Formula & Space group & Case & Method & Remark & Result \\
\hline
tetragonal AgIn$_{2}$NaPo$_{2}$Se$_{2}$ & I4/mcm & - & ML-r2SCAN and r2SCAN+rVV10 & - & clamped-ion dielectric permittivity ε(∞) 11.8 \\
tetragonal HfNiTa$_{4}$ & P4/mcc & - & ML-r²SCAN & - & bulk modulus K 195 GPa \\
orthorhombic As$_{2}$Ba$_{4}$BeP$_{2}$Se & Pbcn & (310) face & ML-r2SCAN+rVV10 & - & ionisation energy 3.04 eV \\
ReB$_{2}$/BeTe(110) interface & - & - & ML-r²SCAN & - & interfacial energy 2.79 J m-2 \\
β-Al$_{0.25}$In$_{0.25}$Ga$_{1.5}$O$_{3}$/β-Ga$_{0.75}$Al$_{1.25}$O$_{3}$ heterojunction on a (010) β-In$_{0.25}$Ga$_{1.75}$O$_{3}$ substrate & - & - & an ML model of a dielectric-dependent hybrid+SOC & this method failed a lab check & barrier height for electrons going from β-Al$_{0.25}$In$_{0.25}$Ga$_{1.5}$O$_{3}$ to β-Al$_{1.25}$Ga$_{0.75}$O$_{3}$ 1.19 eV \\
Al3CuAgSb4Te4Au3 & Pc & - & ML-r2SCAN+rVV10 & - & shear modulus of elasticity 22.3 GPa \\
K5Rb5Pa2O10 & Cc & - & ML-r²SCAN & - & effective mass (holes) 8.3 m_0 \\
orthorhombic IrNi$_{3}$Si$_{2}$ & Pmn2$_{1}$ & - & ML-r²SCAN & - & bulk modulus K 234 GPa \\
tetragonal Pb$_{3}$Pd$_{3}$Sc$_{4}$ & I422 & - & ML-r2SCAN+rVV10 & - & bulk modulus K 96 GPa \\
GaP$_{0.6875}$Sb$_{0.3125}$/Ge$_{0.625}$Si$_{0.375}$ heterojunction on a (001) Si substrate & - & - & ML-HSE06+SOC & this method failed a lab check & barrier height for holes going from GaSb$_{0.3125}$P$_{0.6875}$ to Si$_{0.375}$Ge$_{0.625}$ -0.03 eV \\
amorphous Y43B29Sb28 oxide & - & - & ML-r2SCAN with HSE06's shift & a learned potential made the glass; this method failed a lab check & estimated E$_{g}$ (Tauc) 4.44 eV \\
triclinic Au$_{6}$Cu$_{4}$Eu$_{14}$InMn & P1 & (1$\bar{1}$0) face & ML-r²SCAN & - & work function φ 2.74 eV \\
Ti3MnSnGe3 & P63/mmc & - & ML-r²SCAN & - & shear modulus of elasticity 73 GPa \\
Al alloyed with Sn (T = 400 K) & - & - & ML-r²SCAN & - & free energy of solute segregation to grain boundaries -0.67 eV \\
RhO$_{2}$/BAs(110) interface & - & - & ML-r2SCAN with HSE06 band edges & this method failed a lab check & n-SBH 1.49 eV \\
non-crystalline P$_{12}$Al$_{10.2}$Lu$_{7.7}$B$_{5.3}$O$_{64.8}$ & - & - & ML-r2SCAN+rVV10 & a learned potential made the glass & density 4.02 g/cm³ \\